Predictions of a model fitted to DFT (not first-principles results).

| crystal | space group | functional | valence spin splitting coefficient α [eV Å] |
|---|---|---|---|
| C8H8MnF6N4Tc | P-1 | ML-r²SCAN+SOC | 0.0000 |
| Na$_{12}$Tl$_2$Sn$_6$Te$_2$Pt | #14 | ML-r²SCAN+SOC | 0.0000 |
| C$_6$H$_{14}$O$_6$ | #4 | ML-r²SCAN+SOC | 0.0260 |
| Sr$_2$SnAs$_2$ | #14 | ML-r²SCAN+SOC | 0.0000 |
| Cs$_2$NaAmBr$_6$ | #225 | ML-r²SCAN+SOC | 0.0000 |
| CaBiAuSe$_3$ | #11 | ML-r²SCAN+SOC | 0.0000 |
| Cs$_2$Rb$_2$BaBr$_6$ | #12 | ML-r²SCAN+SOC | 0.0000 |
| K$_2$LaSbTe$_4$ | #10 | ML-r²SCAN+SOC | 0.0000 |
| Fr$_3$In$_3$(PO$_4$)$_4$ | #20 | ML-r²SCAN+SOC | 0.0731 |
| Ra2La2Ta3GaTc2N14 | No. 76 | ML-r²SCAN+SOC | 0.1080 |
| Ca$_3$InP$_3$ | #62 | ML-r²SCAN+SOC | 0.0000 |
| In$_2$MoO$_6$ | #142 | ML-r²SCAN+SOC | 0.0000 |
| Ti$_3$TaVO$_{11}$ | #11 | ML-r²SCAN+SOC | 0.0000 |
| Sn$_2$P$_2$Se$_6$ | #7 | ML-r²SCAN+SOC | 0.2674 |
| CaGa2Se4 | I-4 | ML-r²SCAN+SOC | 0.2157 |
| La$_2$ZrO$_5$ | #62 | ML-r²SCAN+SOC | 0.0000 |